Values estimated by a neural network for known or invented materials (not first-principles results):

With ML-r2SCAN meta-GGA, we obtain for the (1 0 0) surface plane of monoclinic Hf2TiO6 in P21/c, #14 an ionization potential of 7.45 eV.

With ML-r2SCAN meta-GGA, we obtain for SrBe(PO4)F in Cc an effective mass of electrons of 0.52 mₑ.

With ML-r²SCAN+U, we obtain for Ca5Mn4FeO10 in C2/m a shear modulus μ of 72 GPa.

Calculations on orthorhombic Fe4O3F5 in Cmcm, #63 with ML-r²SCAN+U and HSE06 yield a high-frequency relative permittivity of 4.05.

With ML-r²SCAN and HSE06, we obtain for NaPu2F7 in R-3m a low-frequency dielectric constant of 9.8.

With ML-r²SCAN+rVV10, we obtain for monoclinic RbTaOBr2Cl2 in C2, #5 an effective mass of electrons of 2.13 mₑ.

With ML-DD-RSH-CAM, we obtain for a hydrogen interstitial defect (H_i) in orthorhombic Mg3MoN4 in Pmn21, #31 (remark: further charges may be stable) a charge-state transition level (+1/0) referenced to the VBM of 3.43 eV.

With ML-r2SCAN meta-GGA, we obtain for tetragonal Cu2MgSiCl4 in I-42m, #121 (remark: without LO-TO splitting) a highest optical phonon frequency at Γ of 468 cm^-1.

With ML-r²SCAN+rVV10, we obtain for the (0 0 1) surface plane of monoclinic BaMn2Bi2 in P21/m, #11 an E_vac − EF of 3.64 eV.

Calculations on the (3 0 1) surface plane of tetragonal Zr2VGe2 in P4/mbm, #127 with ML-r2SCAN meta-GGA yield a r2SCAN-calculated hydrogen adsorption energy ΔE_H of -1.34 eV.

Calculations on monoclinic Sr2Pb3SnSe6 in C2/m, #12 with ML-r²SCAN and r²SCAN+rVV10 yield a low-frequency dielectric constant of 82.

Calculations on a bismuth scandate/lanthanum indate heterostructure, pseudomorphic on SrSnO3(001) with an ML model of a dielectric-dependent hybrid with spin–orbit coupling (remark: this method failed a lab check) yield a CBM of LaInO3 relative to BiScO3 of 0.81 eV.

Calculations on the (110) surface of Al2Ge2O7 in C2/m (from the bulk band edges) with ML-r2SCAN meta-GGA yield an ionization potential of 8.36 eV.

Calculations on monoclinic Ba6Sr3CrAs4W2N8 in P21, #4 with ML-r2SCAN meta-GGA (remark: without LO-TO splitting) yield a highest optical phonon frequency at Γ of 966 cm^-1.

With ML-r²SCAN+rVV10, we obtain for the nickel disilicide (110)/tungsten disulfide monolayer junction an energy per unit area to separate the interface into unrelaxed slabs of 0.36 J m⁻².

Calculations on orthorhombic TaNbSeSF4 in Immm, #71 with ML-HSE06 hybrid DFT yield an estimated VBM–CBM gap of 1.35 eV.